ML-r2SCAN+rVV10 with HSE06 band edges predicts that P4/mmm Ba2Nb5O9(001) on R-3m KLaS2(10-14) (remark: this method failed a lab check) has an electron barrier of 1.11 eV.

ML-r²SCAN gives the Mn₃Au₆Zn (010) surface (P2₁/m, No. 11) a surface energy of 1.09 J/m2.

ML-r²SCAN gives Rb₆Si₂O₇ (P2₁/c, No. 14) a static dielectric constant of 7.8.

ML-r2SCAN+rVV10 with HSE06 band edges predicts that antisite phosphorus on the antimony sublattice (PSb) in ordered AlSb₀.₈₇₅P₀.₁₂₅ (F4̄3m, No. 216) (in the growth that favours it most) (remark: further charges may be stable) has a formation energy with Fermi level in mid gap of 0.07 eV.

ML-r²SCAN predicts that CaAlNpO₆ (P3̄1c, No. 163) has a shear modulus of 50 GPa.

ML-r²SCAN gives an amorphous SiO₂/HfO₂ gate stack with 75% Ga–25% Ho oxide dipole layer (remark: a learned potential made the glass; this method failed a lab check; the HfO2 is largely crystalline) a threshold shift of -0.020 V.

ML-r²SCAN predicts that YFe₂P₂C (P4/mmm, No. 123) has a bulk modulus of 148 GPa.

ML-HSE06 gives TiSiOF₆ (P1, No. 1) a predicted band gap of 5.81 eV.

ML-r2SCAN+rVV10 gives the (21-30) surface of Th5CoGa3 (P63/mcm) a work function of 3.60 eV.

ML-r²SCAN gives the In_Ba–Ba_In double antisite in BaIn₄Ga (Cmcm, No. 63) (charge: 0) an energy to exchange two nearby atoms of 1.37 eV.

ML-r²SCAN predicts that a neutral Be vacancy in FePd2Be3 (P4/mmm) (Be-rich) has a formation energy of 1.41 eV.

ML-r2SCAN+rVV10 gives the Cu₃BiTe₄ (100) surface (C2/m, No. 12) a work function of 4.79 eV.

ML-r2SCAN+rVV10 gives monoclinic vanadium pentoxide (001) on a zinc-blende zinc telluride (110) substrate (remark: this method failed a lab check) a work of separation of 0.33 J/m².

ML-r²SCAN gives a neutral missing germanium atom (VGe) in Ca₃GeS₄ (Pmm2, No. 25) (Ge-rich) a formation energy of 1.02 eV.

ML-r²SCAN predicts that nickel bismuthide (P6₃/mmc, No. 194) has a shear modulus of 42.6 GPa.

ML-r2SCAN+rVV10 gives C15 YNi₂(110) on an orthorhombic antimony trisulfide (100) substrate (remark: this method failed a lab check) a work of separation of 2.83 J/m².

ML-HSE06 on a learned potential's paths gives nickel vacancy diffusion in nickel diiodide (R3̄m, No. 166) (ion charge: 2, path: the easiest) a migration barrier of 1.04 eV.

ML-r²SCAN gives the Ca₂Pd₃Al (0001) surface (R3̄m, No. 166) a work function of 2.70 eV.

ML-r²SCAN predicts that amorphous Y36La30Ta25As9 oxide (remark: a learned potential made the glass) has a predicted gap with tail states of 3.97 eV.

ML-HSE06 gives CdAl₄V₂O₁₂ (R3m, No. 160) a predicted band gap of 4.55 eV.

ML-r2SCAN+rVV10 with HSE06 band edges gives cubic lithium antimonide (100)/half-Heusler ThNiSn(100) a valence offset (film less substrate) of 0.06 eV.

ML-r²SCAN predicts that Sr₂IrAlB₉ (C2/m, No. 12) has a bulk modulus of 158 GPa.

ML-r2SCAN+rVV10 gives PtBrCl (R-3m) a hole mass of 2.51 m_e.

ML-r²SCAN gives a dilute Mn impurity in body-centered cubic niobium metal a heat of solution from its element of 0.19 eV.